Machine-learning estimates, not calculations

the Al(111)/Pd<sub>2</sub>B(101) interface was studied in surrogate r2SCAN+rVV10, where its work of interfacial separation equals 2.8 J/m2.